Neural-network predictions for known or invented materials (not first-principles results).

Y2Zn3 (space group Cmce) / ML-r2SCAN / imaginary part of the interband dielectric function at 1 eV 41.5
amorphous Na65Hf35 oxynitride with 40% N / ML-r2SCAN+rVV10 (remark: a learned potential made the glass) / average cation CN 4.99
Li4Ba3P4 (space group P42/mmc) / ML-r2SCAN / lateral contraction ratio ν 0.213
copper cobaltite (CuCo2O4) (space group R3m) / ML-r2SCAN+U / elastic tensor component C33 334 GPa
Bi2Se2ICl (space group P3m1) / ML-r2SCAN + SOC / r²SCAN bandgap including SOC 0.52 eV
In0.625Al0.375As0.6875Sb0.3125/In0.375Al0.625As0.5Sb0.5 heterostructure grown on AlAs0.25Sb0.75(001) / ML-HSE06 + SOC / predicted Eg(In0.625Al0.375As0.6875Sb0.3125) 0.78 eV
LiAuCl6 (space group P1) / ML-HSE06 / predicted E_gap with SO coupling 2.83 eV
K2Ga16Cu16BiAs (space group I-43m) / ML-r2SCAN / Young modulus 103 GPa
SmBe27CrPo4S26 (space group P21/m) / ML-r2SCAN (remark: 4f moments left out) / largest site-resolved magnetic moment 3.43 Bohr magnetons
CsLu2F7 (space group Cmmm) / ML-r2SCAN shifted to the HSE06 gap / constringence 102
Ca3Zn2O2 (space group C2/m) / ML-r2SCAN / unscreened free-electron (Drude) plasma energy 3.55 eV
Pt2F7 (space group C2/c) / ML-r2SCAN+U and HSE06 / lattice contribution to the permittivity ε_latt 1.85
Sr4SbPO (space group I4mm) / ML-r2SCAN / bulk modulus under hydrostatic loading 47 GPa
ReO2F3 (space group P21/c) / ML-r2SCAN+rVV10 shifted to the HSE06 gap / Δn at 589 nm 0.100
ScAl(BO3)2 (space group R-3), at 300 K / ML-r2SCAN / Wigner coherence term as a percentage of total κL 2.1
K2PdAs2S6 (space group Pnma) / ML-r2SCAN+rVV10 / CB1–CB2 separation 0.02 eV